{"compound": "monoclinic SnK3Cl5 (110) surface", "space_group": "P21/c, #14", "method": "ML-r2SCAN+D4", "surface energy [J/m²]": 0.2}
{"compound": "AlAs/GaAs0.0625P0.9375 on GaAs(001)", "method": "ML-HSE06 + SOC", "remark": "this method failed a lab check", "conduction band discontinuity ΔEc (positive if higher in the second layer) [eV]": 0.0}